{"compound": "MoU₃K₄O₁₂", "space_group": "I4/mmm", "system": "(112)-oriented surface", "method": "ML-r2SCAN", "ionization energy [eV]": 3.20}